Formula, Theory, Remark, Result
Ibam Ba2ZnBi2(010) on P21/m TiS3(001), ML-r²SCAN+rVV10 with HSE06 band edges, -, valence-band edge of Ba2ZnBi2 above that of TiS3 1.0 eV
cubic SnF3(100)/cubic GaAs(110) heterojunction, ML-r²SCAN+rVV10 with HSE06 band edges, -, valence-band edge of SnF3 above that of GaAs -2.7 eV
Nowotny–Juza LiZnP(110)/orthorhombic ZnSb(100) heterojunction, ML-r²SCAN+rVV10 with HSE06 band edges, -, valence-band edge of LiZnP above that of ZnSb -0.4 eV
tetragonal K2PdCl4(100)/tetragonal MgSiAs2(100) heterojunction, ML-r²SCAN+rVV10 with HSE06 band edges, -, valence-band edge of K2PdCl4 above that of MgSiAs2 -1.6 eV
"rhombohedral RbPrSe2(10-14)/cubic GaAs(100) heterojunction, fit 2", ML-r²SCAN+rVV10 with HSE06 band edges, 4f levels left out, valence-band edge of RbPrSe2 above that of GaAs -1.3 eV
tetragonal AgInSe2(110)/orthorhombic Sr3Sn2O7(100) heterojunction, ML-r²SCAN+rVV10 with HSE06 band edges, -, valence-band edge of AgInSe2 above that of Sr3Sn2O7 1.9 eV
cubic PbS(100)/orthorhombic V2MoO8(100) heterojunction, ML-r²SCAN+rVV10 with HSE06 band edges, -, valence-band edge of PbS above that of V2MoO8 2.0 eV
"hexagonal GaS(0001)/cubic GaAs(111)A heterojunction, fit 3", ML-r²SCAN+rVV10 with HSE06 band edges, -, valence-band edge of GaS above that of GaAs -1.8 eV
"B1 KF(100)/cubic HfO2(110) heterojunction, fit 3", ML-r²SCAN+rVV10 with HSE06 band edges, -, valence-band edge of KF above that of HfO2 -3.4 eV
R-3m BaTiF6(11-20) on R-3m CuAlO2(01-12), ML-r²SCAN+rVV10 with HSE06 band edges, -, valence-band edge of BaTiF6 above that of CuAlO2 -5.2 eV
rhombohedral Bi2Te2S(0001)/rhombohedral Ba3As2O8(01-12) heterojunction, ML-r²SCAN+rVV10 with HSE06 band edges, -, valence-band edge of Bi2Te2S above that of Ba3As2O8 2.2 eV
P-3m1 SrMg2As2(0001) on F-43m GaSb(110), ML-r²SCAN+rVV10 with HSE06 band edges, -, valence-band edge of SrMg2As2 above that of GaSb -0.6 eV
chalcopyrite AgAlTe2(101)/tetragonal BaWO4(001) heterojunction, ML-r²SCAN+rVV10 with HSE06 band edges, -, valence-band edge of AgAlTe2 above that of BaWO4 3.6 eV
P63mc CdS(11-20) on P21/c As2Se3(010), ML-r²SCAN+rVV10 with HSE06 band edges, -, valence-band edge of CdS above that of As2Se3 -0.6 eV
chalcopyrite MgGeP2(001)/cubic AlAs(110) heterojunction, ML-r²SCAN+rVV10 with HSE06 band edges, -, valence-band edge of MgGeP2 above that of AlAs 0.0 eV
tetragonal Dy2O2Te(101)/tetragonal CuInSe2(101) heterojunction, ML-r²SCAN+rVV10 with HSE06 band edges, 4f levels left out, valence-band edge of Dy2O2Te above that of CuInSe2 0.5 eV